Within ML-HSE06, an As-on-Ga antisite defect in tetragonal ordered Ga₀.₅Al₀.₅As (#122) (remark: further charges may be stable) is found to have a (0/−) level relative to the valence band maximum of 1.95 eV.